Machine-learning estimates, not calculations

At the surrogate r2SCAN+rVV10 level, Fm-3m CdF2(110) on P42/mnm ZnF2(100) shows a work of separation of 0.74 J/m².

At the surrogate r2SCAN+rVV10 level, a Ti2AlN(0001) [P63/mmc]/FeNi(100) [P4/mmm] stack shows a work of separation of 5.15 J/m².

At the surrogate r2SCAN+rVV10 level, I4/mmm Gd2BiO2(101) on P-3m1 PdTe2(0001) shows a work of separation of 0.92 J/m².

According to surrogate r2SCAN+rVV10, a Ba5Sb4(100) [Cmce]/CdTe(100) [F-43m] stack has a work of separation of 1.36 J/m².

According to surrogate r2SCAN+rVV10, CoAl(110) on top of YTaO4(010) (remark: this method failed a lab check: a work of adhesion's change between two substrates) has a work of separation of 0.83 J/m².

According to surrogate r2SCAN+rVV10, a SrHfO3(101) [Pnma]/PtP2(100) [Pa-3] stack has a work of separation of 1.43 J/m².

At the surrogate r2SCAN+rVV10 level, Fm-3m PaN(111) on Fd-3m Ti2C(111) shows a work of separation of 4.36 J/m².

According to surrogate r2SCAN+rVV10, a NdZn(100) [Pm-3m]/MoO2(100) [P42/mnm] stack has a work of separation of 2.89 J/m².

At the surrogate r2SCAN+rVV10 level, P42/mnm GeO2(100) on P63/mmc SrAgP(10-10) shows a work of separation of 0.73 J/m².

According to surrogate r2SCAN+rVV10, a ZrO2(110) [Fm-3m]/HfO2(100) [P42/nmc] stack has a work of separation of 3.49 J/m².

At the surrogate r2SCAN+rVV10 level, Fm-3m KH(110) on Pnnm FeSe2(101) shows a work of separation of 0.38 J/m².

According to surrogate r2SCAN+rVV10, a ThCl4(001) [I41/amd]/BaMg2P2(10-11) [P-3m1] stack has a work of separation of 0.56 J/m².

At the surrogate r2SCAN+rVV10 level, an AgScSe2(10-10) [P-3m1]/NdPdBi(110) [F-43m] stack shows a work of separation of 1.29 J/m².

According to surrogate r2SCAN+rVV10, a Nb(100) [Im-3m]/HfSi(110) [Pnma] stack has a work of separation of 3.59 J/m².

At the surrogate r2SCAN+rVV10 level, a GeTe(110) [Fm-3m]/BaSnO3(110) [Pm-3m] stack shows a work of separation of 1.32 J/m².

At the surrogate r2SCAN+rVV10 level, a C(100) [Fd-3m]/Sc2O2S(0001) [P63/mmc] stack shows a work of separation of 2.18 J/m².

According to surrogate r2SCAN+rVV10, an IrO2(100) [P42/mnm]/RbHoS2(0001) [R-3m] stack (remark: this method failed a lab check: work of separation) has a work of separation of 0.53 J/m².

At the surrogate r2SCAN+rVV10 level, a ZrSiSe(001) [P4/nmm]/AlN(10-10) [P63mc] stack (remark: this method failed a lab check: work of separation) shows a work of separation of 0.52 J/m².

According to surrogate r2SCAN+rVV10, V(110) on top of C54-structured TiSi2(111) (remark: this method has passed no lab check, and failed one on pairs that react) has a work of separation of 4.2 J/m².

According to surrogate r2SCAN+rVV10, a SrMg2Sb2(10-11) [P-3m1]/TeO2(101) [P41212] stack has a work of separation of 0.91 J/m².

At the surrogate r2SCAN+rVV10 level, Ce(111) on Ca-ended CaTiO3(010) (orthorhombic perovskite structure) (remark: this method failed a lab check: a work of adhesion's change between two substrates) shows a work of separation of 1.57 J/m².

According to surrogate r2SCAN+rVV10, I4/mmm ZrH2(112) on P-3m1 La2O2Se(01-11) (remark: this method failed a lab check: work of separation) has a work of separation of 1.28 J/m².

According to surrogate r2SCAN+rVV10, a NiB(111) [Cmcm]/Cu3TaSe4(110) [P-43m] stack (remark: this method failed a lab check: work of separation) has a work of separation of 0.8 J/m².

At the surrogate r2SCAN+rVV10 level, a CdSe(100) [F-43m]/Zn2SnO4(001) [Imma] [spinel (100)] stack shows a work of separation of 1.17 J/m².

At the surrogate r2SCAN+rVV10 level, Fm-3m Rb2O(111) on R-3m KErS2(0001) shows a work of separation of 0.59 J/m².

According to surrogate r2SCAN+rVV10, a LuIr2(111) [Fd-3m]/C(110) [Fd-3m] stack (remark: this method failed a lab check: work of separation) has a work of separation of 4.16 J/m².

At the surrogate r2SCAN+rVV10 level, K(110) on Li2O(110) (antifluorite structure) (remark: this method failed a lab check: a work of adhesion's change between two substrates) shows a work of separation of 0.37 J/m².

At the surrogate r2SCAN+rVV10 level, Pt3Sn(111) on top of Co-terminated CoSi(111) (remark: this method has passed no lab check, and failed one on pairs that react) shows a work of separation of 3.07 J/m².

According to surrogate r2SCAN+rVV10, an YSi2(10-11) [P6/mmm]/NbP(103) [I41md] stack has a work of separation of 1.82 J/m².

According to surrogate r2SCAN+rVV10, a Fe3C(010) [Pnma]/NiTe2(0001) [P-3m1] stack has a work of separation of 2.29 J/m².

At the surrogate r2SCAN+rVV10 level, a Ru(0001) [P63/mmc]/ZrB2(10-11) [P6/mmm] stack shows a work of separation of 4.59 J/m².

At the surrogate r2SCAN+rVV10 level, Os(0001) on top of MgSiN2(100) (remark: this method failed its lab check) shows a work of separation of 2.57 J/m².